Machine-learning estimates, not calculations

Compound & Method & Remark & Ideal work of separation [J m⁻²] \\
\hline
LaRh2(100) [Fd-3m] with a PdGa(100) [P2_13] overlayer & surrogate r²SCAN+rVV10 & - & 2.9 \\
NaBr(100) [Fm-3m] with a CdSnAs2(110) [I-42d] overlayer & surrogate r²SCAN+rVV10 & - & 0.3 \\
interface between Fe(110) and Ta3N5(011) & surrogate r²SCAN+rVV10 & this method failed its lab check & 2.5 \\
Pm-3m NdHg(110) on Pm-3m TaIr3(111) & surrogate r²SCAN+rVV10 & - & 3.2 \\
LaOS(110) [Cmce] with a BaGeO3(001) [P2_12_12_1] overlayer & surrogate r²SCAN+rVV10 & - & 0.9 \\
AlNbO4(20-1) [C2/m] with a HoTl(100) [Pm-3m] overlayer & surrogate r²SCAN+rVV10 & this method failed a lab check: work of separation & 2.3 \\
ZrO2(001) [P4_2/nmc] with a Sr2GeSe4(010) [Ama2] overlayer & surrogate r²SCAN+rVV10 & - & 0.6 \\
V2AlC(0001) [P6_3/mmc] with an Ir(111) [Fm-3m] overlayer & surrogate r²SCAN+rVV10 & - & 6.6 \\
Pm-3m CsAu(110) on Pbcn AlTaO4(001) & surrogate r²SCAN+rVV10 & - & 0.5 \\
interface between Ni(001) and Zr-terminated Zr2SnC(0001) & surrogate r²SCAN+rVV10 & this method has passed no lab check, and failed one on pairs that react & 4.9 \\
V3Si(100) [Pm-3n] with a V2GaC(0001) [P6_3/mmc] overlayer & surrogate r²SCAN+rVV10 & - & 4.9 \\
HfO2(100) [Pca2_1] with a Hf2Si(101) [I4/mcm] overlayer & surrogate r²SCAN+rVV10 & this method failed a lab check: work of separation & 2.1 \\
BaAg2(011) [Imma] with an YbHg(100) [Pm-3m] overlayer & surrogate r²SCAN+rVV10 & - & 1.5 \\
MgS(100) [Fm-3m] with a Nb2Se9(001) [P-1] overlayer & surrogate r²SCAN+rVV10 & - & 0.2 \\
Ir(110) [Fm-3m] with a Nb3B4(101) [Immm] overlayer & surrogate r²SCAN+rVV10 & - & 5.5 \\
Fd-3m MgCu2(111) on F-43m GaSb(111)A & surrogate r²SCAN+rVV10 & this method failed a lab check: work of separation & 1.7 \\
Mn2Au(001) [I4/mmm] with a Ru(10-10) [P6_3/mmc] overlayer & surrogate r²SCAN+rVV10 & - & 4.3 \\
CaSnO3(0001) [R-3] with a Pt(111) [Fm-3m] overlayer & surrogate r²SCAN+rVV10 & this method failed a lab check: work of separation & 0.8 \\
Yb(111) [Fm-3m] with a V3S(110) [I-42m] overlayer & surrogate r²SCAN+rVV10 & - & 2 \\
LaSF(001) [P4/nmm] with an Al(111) [Fm-3m] overlayer & surrogate r²SCAN+rVV10 & this method failed a lab check: work of separation & 0.7 \\
Fm-3m SrS(100) on C2/m BaBiO3(111) & surrogate r²SCAN+rVV10 & - & 0.8 \\
LaNbO4(010) [C2/c] with a Bi2TeO6(010) [Cmce] overlayer & surrogate r²SCAN+rVV10 & - & 1.7 \\
Ba3GeO(010) [Pnma] with a TbHg(100) [Pm-3m] overlayer & surrogate r²SCAN+rVV10 & this method failed a lab check: work of separation & 1.4 \\
Nd2O2S(0001) [P-3m1] with a Th(100) [Fm-3m] overlayer & surrogate r²SCAN+rVV10 & this method failed a lab check: work of separation & 1.5 \\